Rough figures, taken from calculations and perturbed at random

{"formula": "baddeleyite-type HfO2", "case": "La in place of one Hf atom beside a F atom occupying an O site", "xc": "approximate HSE06", "charge-conserving binding energy for F_O(+1) + La_Hf(-1) → F_O–La_Hf(0) [eV]": 0.65}